ML estimates for possibly hypothetical materials (not simulated directly)

* K3Sc(PO4)2 [Pm, monoclinic]: ML-r2SCAN+rVV10 conduction-band effective mass 3.6 m₀